All values below are estimates from a machine-learned model of what the named method would give, not calculations or measurements. Some random noise has been added.

Method: ML-estimated HSE06; property: complex binding energy (sum of the two neutral formation energies minus that of the neutral pair); structure: Au substituting for W paired with the Hf_W substitutional defect at nearest-neighbour distance in monolayer WSe2; value: 1.1 eV.
Checked the ML-estimated r²SCAN+rVV10 relaxed separation work for B-ended TiB2 (0001) (aluminium diboride type) covered first with H at a coverage of 1 ML and then with Fe (110) (remark: this method has passed no lab check, and failed one on pairs that react) and got 3.7 J m-2.
For LaInO3 (100) (orthorhombic perovskite type) coated with Ni (111), with Si at a dose of 6.4e14 cm^-2 at the boundary (remark: this method failed a lab check: a work of adhesion's change between two substrates), we find the ML-estimated r²SCAN+rVV10 film-substrate work of separation (including relaxation, with the impurity remaining on the surface where it is more stable) to be 1.9 J m-2.
Next is an interstitial Li atom at the interface of Si (001) with an overlayer of LaCu2 (remark: an idealized interface), where ML-estimated r2SCAN puts the best-site segregation energy (interface minus semiconductor interior) at -1.11 eV.
For one Zr atom adsorbed on the sheet and the Au_Mo substitutional defect side by side in monolayer MoSe2, the association energy (energy released on pairing, with all species neutral) expected from ML-estimated HSE06 is 4.6 eV.
The E_bind (neutral defects, positive means attraction) for a complex of Ni at an interstitial site and a substitutional Si impurity at the In site in bixbyite indium oxide, according to ML-estimated HSE06, is 0.3 eV.
ML-estimated r2SCAN puts the segregation energy (best interface site versus semiconductor bulk, negative values favour pile-up) for the ErSi/Ge (001) heterointerface hosting substitutional Be on the Ge site (remark: an idealized interface) at -1.2 eV.
The table lists the ML-estimated HSE06 binding energy (positive if they attract) (between neutral defects) for the Nb-C pair (Nb_N–C_N) in sinoite (N2OSi2) as 1.9 eV.
Q: What is the ML-estimated r2SCAN segregation energy per dopant atom for the Ni3Ge (Cu3Au type)/Ge (110) heterointerface hosting a single Se atom replacing Ge (remark: an idealized interface)? A: -2.0 eV.
Going by ML-estimated HSE06, the binding energy (neutral defects, isolated defects minus complex) for Si on Ce's site next to interstitial Pt in ceria (CeO2) (Fm-3m) should be 3.6 eV.
With the ML-estimated HSE06 functional, the capture energy (drop in energy on adding one neutral interstitial to the neutral cluster) for O at an interstitial site trapped by the Al2V complex in diamond-cubic Ge (Fd-3m) works out to 3.7 eV.
The ML-estimated HSE06 pairing energy for neutral defects (> 0 is attractive) for a complex of Ta in an interstitial position and B on the Ga site in GaAs is 1.2 eV.
Modelling Co (0001) in contact with Y2SiO5 (001) (X2 oxyorthosilicate type) across an interface containing B at a coverage of 1/4 ML (remark: not checked against measurements) with ML-estimated r2SCAN, one finds that the film-substrate work of separation (including relaxation, with the impurity remaining on the surface where it is more stable) is 1.2 J m-2.
The relaxed separation work (lower of the values for leaving the impurity on the film or on the substrate) for the CuAu (101)-on-MoO2 (-101) (tugarinovite type) interface carrying H at 0.62 monolayer coverage (remark: not checked against measurements), according to ML-estimated r2SCAN, is 0.13 J m-2.
